Neural-network predictions for real and hypothetical materials.

According to ML-r2SCAN, Hf2ZrIn [I4/mmm] has an absorption of a small sphere in water (400 to 700 nm) of 15 μm²/μm³.
At the ML-r2SCAN level, TiCoRhAg [Pmmm] shows an absorption of a small sphere in water (400 to 700 nm) of 8.3 μm²/μm³.
According to ML-r2SCAN, Y2AgGeTi2 [Fmmm, no. 69] has an absorption of a small sphere in water (400 to 700 nm) of 18 μm²/μm³.
At the ML-r2SCAN level, SmCo9Si2 [I4_1/amd, no. 141] shows an absorption of a small sphere in water (400 to 700 nm) of 15 μm²/μm³.
At the ML-r2SCAN level, Mg7MnGaW14 [P4mm, no. 99] shows an absorption of a small sphere in water (400 to 700 nm) of 11 μm²/μm³.
At the ML-r2SCAN level, SrRuN3 [Cmcm] shows an absorption of a small sphere in water (400 to 700 nm) of 21 μm²/μm³.
At the ML-r2SCAN level, CaCu4P3 [P4/mmm, no. 123] shows an absorption of a small sphere in water (400 to 700 nm) of 11 μm²/μm³.
At the ML-r2SCAN level, Sr4AgAl5 [P4/mmm, no. 123] shows an absorption of a small sphere in water (400 to 700 nm) of 21 μm²/μm³.
According to ML-r2SCAN, Zr4Ge [R-3m] has an absorption of a small sphere in water (400 to 700 nm) of 14 μm²/μm³.
At the ML-r2SCAN level, Zr4NbIr3 [P4/mmm] shows an absorption of a small sphere in water (400 to 700 nm) of 15 μm²/μm³.
At the ML-r2SCAN level, YPd2Al [Pmmn, no. 59] shows an absorption of a small sphere in water (400 to 700 nm) of 26 μm²/μm³.
At the ML-r2SCAN level, Hf2MoIr [Fm-3m, no. 225] shows an absorption of a small sphere in water (400 to 700 nm) of 11 μm²/μm³.